ML-r2SCAN and r2SCAN+rVV10 predicts that YInS3 in R3m has an electronic permittivity of 5.7. ML-HSE predicts that Tl14Ga2Sn7Hg5S29 in P-1 has an electronic permittivity of 6.9.